Machine-learning estimates, not calculations

TiSi (001)/TaO<sub>2</sub> (100) junction | estimated r²SCAN+rVV10 | ideal work of separation (W<sub>sep</sub>) 1.59 J m⁻²